Surrogate-model predictions for real and hypothetical materials (not calculations):

* MgSnAsP in Cc, #9, (010) face, from the bulk band edges: ML-hybrid DFT (HSE06) ionization energy 5.6 eV
* CaInGeN3 in Cc: ML-hybrid DFT (HSE06) estimated band gap 2.8 eV
* ZnSe(001)–Mo3S4 interface: ML-DFT (r2SCAN) interface energy 0.7 J/m²
* Ca8In2Ag in C2/m, #12: ML-DFT (r2SCAN) plasma frequency 2.0 eV
* crystalline MoIrC2/ZrO2 interface: ML-DFT (r2SCAN) (remark: a learned potential made the glass) unrelaxed work of separation 1.7 J/m²
* Sr2BeN2 in C2/m, #12, (11-2) face: ML-DFT (r2SCAN) ionization energy 2.7 eV
* antifluorite-type Na2O(111)–CuAu(101) interface: ML-r2SCAN+rVV10 with HSE06 band edges electron barrier 2.6 eV
* Ca3Mg3Ga3Si3SbAs2 in P-1: ML-r2SCANh formation energy -0.6 eV/atom